Machine-learning estimates, not calculations

estimated HSE06 run on bixbyite In2O3 [Ia-3, No. 206], Ag–Cl defect pair (AgIn–ClO) finished: pairing energy (> 0 is attractive) for Ag_In⁰ + Cl_O⁺¹ → (Ag_In–Cl_O)⁺¹ = 0.61 eV